Calculated results with some random noise added

The 1NN complex of a single O vacancy with an empty O lattice site in bixbyite Sc2O3 was studied in approximate HSE06, where its depth of the +1/0 level below the CBM equals 1.31 eV. N substituting for O paired with Sr on the La site in hexagonal La2O3 was studied in approximate HSE06 (remark: N_O–Sr_La(+6) may not be converged; the host may rearrange around N_O–Sr_La(+4); N_O–Sr_La(+4) may not be converged), where its depth of the +6/+4 level below the CBM equals 4.4 eV. Within approximate HSE06, the nearest-neighbour pair of the H interstitial and N substituting for O in HfSiO4 (space group I41/amd) (remark: N_O–H_i(+6) may not be converged; the host may rearrange around N_O–H_i(+6)) is found to have a transition level below conduction band (+6/+2) of 6.66 eV. A N atom occupying an O site in rutile SnO2 was studied in approximate HSE06 (remark: N_O(+4) may not be converged; the host may rearrange around N_O(+4)), where its charge transition level (+4/0) below the conduction band minimum equals 2.04 eV. A complex of S at a N site and Ti substituting for Al in wurtzite AlN was studied in approximate HSE06, where its +1/0 level below the conduction band minimum equals 1.77 eV. A vacancy on the O sublattice next to Sn occupying one Ga site in InGaZnO4 (space group P2/m) (an ordered alloy) was studied in approximate HSE06, where its transition level below conduction band (+3/+1) equals 1.93 eV. The nearest-neighbour pair of the O vacancy and Sc on the Hf sublattice in monoclinic HfO2 was studied in approximate HSE06, where its transition level below conduction band (+1/0) equals 1.79 eV. The H interstitial directly beside a vacancy left by a missing O atom in monoclinic ZrO2 was studied in approximate HSE06 (remark: the atom fills the vacancy), where its E_C − ε(0/-1) equals 0.22 eV. Within approximate HSE06, Al on the C site paired with substitutional Be on the C sublattice in diamond (C) is found to have a distance of the +1/0 level below the conduction band of 4.97 eV. A missing Ga atom beside substitutional Zn on the Ga sublattice in wurtzite GaN was studied in approximate HSE06 (remark: Zn_Ga–v_Ga(+1) can rearrange into a lower defect; the host may rearrange around Zn_Ga–v_Ga(+1); Zn_Ga–v_Ga(0) can rearrange into a lower defect; the host may rearrange around Zn_Ga–v_Ga(0); Zn_Ga–v_Ga can rearrange into a lower defect), where its distance of the +1/0 level below the conduction band equals 1.7 eV. Within approximate HSE06, an interstitial H atom as a nearest neighbour of substitutional P on the Ge site in zinc-blende SiGe (space group F-43m) (an ordered alloy) (remark: at or just beyond a band edge in HSE06) is found to have a depth of the +2/0 level below the CBM of 0.6 eV. A nearest-neighbor pair of F at a S site and substitutional C on the S sublattice in 2H-MoS2 (space group P63/mmc) was studied in approximate HSE06 (remark: at or just beyond a band edge in HSE06), where its -2/-3 transition level relative to the CBM (downward) equals 0.16 eV. Within approximate HSE06, the Au_Si-Ga_Si pair in diamond cubic Si is found to have a 0/-1 transition level relative to the CBM (downward) of 1.23 eV. The first-neighbour pair formed by Ga at a site normally held by Al and the N_O substitutional defect in alpha-Al2O3 (space group R-3c) was studied in approximate HSE06, where its +2/+1 level below the conduction band minimum equals 7.49 eV.